# Approximate values from a learned model for materials that may not exist (not first-principles results)

- NbP (101) covered by Nb₃B₄ (011), coincidence cell 3: ML-r2SCAN+rVV10 Φ(Nb₃B₄) − Φ(NbP) -0.43 eV
- RuB₂ (110) covered by RuAl (110): ML-r2SCAN+rVV10 Φ(RuAl) − Φ(RuB₂) -0.52 eV
- Pm-3m MgAu(110) on Fm-3m ZrN(100): ML-r2SCAN+rVV10 Φ(MgAu) − Φ(ZrN) 2.16 eV
- P63/mmc CuS(0001) on P63/mmc Pt2B(0001): ML-r2SCAN+rVV10 Φ(CuS) − Φ(Pt₂B) -1.67 eV
- NbO (100) covered by Nb₄AlC₃ (0001): ML-r2SCAN+rVV10 Φ(Nb₄AlC₃) − Φ(NbO) 1.30 eV
- NiTe₂ (0001) covered by NdB₆ (111): ML-r2SCAN+rVV10 Φ(NdB₆) − Φ(NiTe₂) -0.67 eV
- Hf₃Si₂ (100) covered by Ca (100): ML-r2SCAN+rVV10 Φ(Ca) − Φ(Hf₃Si₂) -0.76 eV
- VRh₃ (110) covered by Nb₅Se₄ (100): ML-r2SCAN+rVV10 Φ(Nb₅Se₄) − Φ(VRh₃) -0.22 eV
- Pm-3m ScPt3(100) on Fm-3m InTe(100): ML-r2SCAN+rVV10 Φ(ScPt₃) − Φ(InTe) 0.73 eV
- VIr₃ (100) covered by V₂B₃ (010): ML-r2SCAN+rVV10 Φ(V₂B₃) − Φ(VIr₃) -1.00 eV
- NbAu₂ (112̄0) covered by WC (101̄0): ML-r2SCAN+rVV10 Φ(WC) − Φ(NbAu₂) 0.37 eV
- NdHg (111) covered by MoP (101̄1): ML-r2SCAN+rVV10 Φ(MoP) − Φ(NdHg) 1.35 eV
- NbB (010) covered by cubic TaN (100): ML-r2SCAN+rVV10 Φ(TaN) − Φ(NbB) -0.91 eV
- FeRh (110) covered by TaN (101̄0) [P6̄2m], coincidence cell 3: ML-r2SCAN+rVV10 Φ(TaN) − Φ(FeRh) -0.88 eV
- YGe (010) covered by CuAu₃ (111): ML-r2SCAN+rVV10 Φ(CuAu₃) − Φ(YGe) 2.44 eV
- Fm-3m Cu(111) on R-3 Mo3S4(10-11): ML-r2SCAN+rVV10 Φ(Cu) − Φ(Mo₃S₄) -0.17 eV